Estimates, from a fitted model

Parameter used for LaSr₅Pb₃ — ML-estimated electrical resistivity: 410 μΩ cm